Q: What does ML-DFT-r2SCAN give for hexagonal GaInO₃ in P6₃/mmc?
A: The optical permittivity ε_opt is 4.1.

Task: estimate the ML-r²SCAN+rVV10 with HSE06 band edges result for NiSi₂ (110)/1L InSe (remark: this method failed a lab check).
Answer: Ec − EF at the interface 0.5 eV

Q: What does ML-DFT-HSE06 give for a (010) slab of orthorhombic Ca₂SnTe₄ in Pnma (from the bulk band edges)?
A: The IP is 5.6 eV.

Q: What does ML-r²SCAN with HSE06's shift give for amorphous Hf₀.₄₄Al₀.₃₁Si₀.₂₅O₁.₈₅ (remark: a learned potential made the glass; this method failed a lab check)?
A: The predicted Tauc bandgap Eg is 5.9 eV.

Q: What does ML-DFT-PBEsol give for MnGe in P213?
A: The bulk modulus is 178 GPa.

Q: What does ML-DFT-r2SCAN give for a (001) slab of tetragonal BaLaZr₃Pt₂CdS in P4/nmm?
A: The work function Φ is 1.6 eV.

Task: estimate the ML-DFT-r2SCAN result for a neutral Au-site vacancy in orthorhombic HfPd₃Au₂ in Cmmm (Au-rich).
Answer: E_f 1.2 eV

Q: What does ML-DFT-r2SCAN give for the a-SiO₂/a-HfO₂ interface with Sn–B oxide interlayer (cation ratio 75:25) (remark: a learned potential made the glass; this method failed a lab check; the HfO2 is largely crystalline)?
A: The Vth change is -0.04 V.

Q: What does ML-DFT-r2SCAN give for orthorhombic Ca₂In₂B₂RhO₁₀ in Pmn2₁?
A: The hole eff. mass is 8 mₑ.

Task: estimate the ML-DFT-PBEsol result for tetragonal Ta₄RePt₂ in I4/mmm.
Answer: bulk modulus 262 GPa

Q: What does ML-r²SCAN+rVV10 with HSE06 band edges give for SrO (110) with a Zn (0001) overlayer?
A: The Ec − EF at the interface is 1.5 eV.

Q: What does ML-DFT-r2SCAN give for amorphous aluminum silicon oxynitride (Al₀.₅₆Si₀.₄₄O₁.₃₃₈N₀.₂₅₅) (remark: a learned potential made the glass)?
A: The static relative permittivity is 7.1.